* CaSrAu₂Pt₆B₂ (#191): ML-DFT-r2SCAN minimum Drude plasma frequency over polarization directions 3.19 eV
* CuZn(110) on KCl(001) (rock salt structure): ML-r²SCAN+rVV10 (remark: this method failed a lab check) wetting angle θ 145 deg
* TiAlGa₃Co₃ (#47): ML-DFT-PBEsol lowest energy among non-FM spin configurations, referenced to FM -2 meV per magnetic atom
* AuIn₆Sn₂ (#10): ML-r²SCAN+rVV10 T_vis of a 10 nm film 13.9 %
* Pm-3m ZrRh3(100) on P-6m2 TaN(10-10): ML-r²SCAN+rVV10 work function of ZrRh₃ minus that of TaN -0.77 eV
* Ba₄GaNTe (#63): ML-r²SCAN+rVV10 product of resistivity and electron mean free path along the most favourable axis 67.6 ×10⁻¹⁶ Ω m²
* Cu₂Fe₂O₅ (#33): ML-r²SCAN and HSE06 max. longitudinal piezo voltage constant g 4 mV m/N
* Ba₂AgO₂F₂ (#139): ML-DFT-r2SCAN wavelength of the reflectance dip 532 nm